Machine-learning estimates for real and hypothetical materials.

We ran ML-r²SCAN+rVV10 on the Y4Nb3Ga7Pt20 (103) surface in P4/mmm and found that its work function is 4.44 eV.